Q: What does ML-r2SCAN meta-GGA give for CdAl12O19 (P63mc)?
A: The static dielectric constant is 10.5.

Task: estimate the ML-r2SCAN meta-GGA result for double perovskite Sr2HoNbO6.
Answer: static dielectric constant 31.7

Task: estimate the ML-r2SCAN and r2SCAN+rVV10 result for HgBe2ZnS4 (I-4).
Answer: static dielectric constant 10.0

Q: What does ML-r2SCAN and r2SCAN+rVV10 give for Rb3As8P4I3O18 (P21)?
A: The static dielectric constant is 7.0.

Task: estimate the ML-HSEsol result for Cu2Hg3Ga2S2F6 (P-1).
Answer: static dielectric constant 11.8

Q: What does ML-r2SCAN+U and HSE06 give for SrLaAlSnO6 (Pc)?
A: The static dielectric constant is 19.6.

Task: estimate the ML-r2SCAN+U and HSE06 result for La3FeO6 (Cmc21).
Answer: static dielectric constant 17.2

Q: What does ML-r2SCAN+U and HSE06 give for Ti2Cd3NiO8 (P-1)?
A: The static dielectric constant is 19.6.

Task: estimate the ML-r2SCAN+U and HSE06 result for DyCrTeO6 (P-31c).
Answer: static dielectric constant 12.0

Task: estimate the ML-r2SCAN and HSE06 result for Li5Gd4Si4O16F (I-4).
Answer: static dielectric constant 11.6

Q: What does ML-r2SCAN and r2SCAN+rVV10 give for Li2Mo3S4 (P-1)?
A: The static dielectric constant is 16.6.

Q: What does ML-r2SCAN meta-GGA give for SrY2ZnO5 (Pnma)?
A: The static dielectric constant is 18.9.